Estimated by a model fitted to DFT

Nb$_{3}$B$_{4}$(001) (Immm) on HgIn(01$\bar{1}$2) (R$\bar{3}$m)
functional: ML-estimated r2SCAN+rVV10
work of separation: 2.6 J/m²

Ru(10$\bar{1}$1) (P6$_{3}$/mmc) on Ir$_{3}$Si(101) (I4/mcm)
functional: ML-estimated r2SCAN+rVV10
work of separation: 5.4 J/m²

TbMg(111) (Pm$\bar{3}$m) on CdAs$_{2}$(100) (I4$_{1}$22)
functional: ML-estimated r2SCAN+rVV10
remark: this method failed a lab check: work of separation
work of separation: 2.55 J/m²

P-3m1 Sc2C(01-11) on Pmn21 Te2SO7(010)
functional: ML-estimated r2SCAN+rVV10
remark: this method failed a lab check: work of separation
work of separation: 1.35 J/m²

Ti$_{2}$GaN(0001) (P6$_{3}$/mmc) on MgMoN$_{2}$(0001) (P6$_{3}$/mmc)
functional: ML-estimated r2SCAN+rVV10
remark: this method failed a lab check: work of separation
work of separation: 2.45 J/m²

SrPd$_{2}$(111) (Fd$\bar{3}$m) on MoS$_{2}$(0001) (R3m)
functional: ML-estimated r2SCAN+rVV10
remark: this method failed a lab check: work of separation
work of separation: 1.22 J/m²

LaPt$_{2}$(110) (Fd$\bar{3}$m) on TmTl(100) (Pm$\bar{3}$m)
functional: ML-estimated r2SCAN+rVV10
work of separation: 3.25 J/m²

Pm-3m YPd3(100) on P42/mnm MgF2(100)
functional: ML-estimated r2SCAN+rVV10
remark: this method failed a lab check: work of separation
work of separation: 0.7 J/m²

Si(111) (Fd$\bar{3}$m) on CaO$_{2}$(001) (I4/mmm)
functional: ML-estimated r2SCAN+rVV10
work of separation: 4.7 J/m²

Nb$_{5}$N$_{6}$(10$\bar{1}$0) (P6$_{3}$/mcm) on GeAsSe(001) (Pnna)
functional: ML-estimated r2SCAN+rVV10
remark: this method failed a lab check: work of separation
work of separation: 1.66 J/m²

Y(0001) on NaCl(001) (rock salt structure)
functional: ML-estimated r2SCAN+rVV10
remark: this method failed a lab check: a work of adhesion's change between two substrates
work of separation: 0.43 J/m²

P63mc MoN(11-20) on Pm-3m ScRh3(111)
functional: ML-estimated r2SCAN+rVV10
work of separation: 4.32 J/m²

Pd$_{20}$Te$_{7}$(11$\bar{2}$0) (R$\bar{3}$) on TlInS$_{2}$(0001) (P6$_{3}$/mmc)
functional: ML-estimated r2SCAN+rVV10
remark: this method failed a lab check: work of separation
work of separation: 0.94 J/m²

Pt(111) on a Si-terminated V$_{3}$Si(111) substrate
functional: ML-estimated r2SCAN+rVV10
remark: this method has passed no lab check, and failed one on pairs that react
work of separation: 4.97 J/m²

Ir(111) (Fm$\bar{3}$m) on BaWO$_{4}$(101) (I4$_{1}$/a)
functional: ML-estimated r2SCAN+rVV10
remark: this method failed a lab check: work of separation
work of separation: 0.65 J/m²

Fm-3m ThSe(100) on Pnma Sb2Se3(101)
functional: ML-estimated r2SCAN+rVV10
remark: this method failed a lab check: work of separation
work of separation: 1.13 J/m²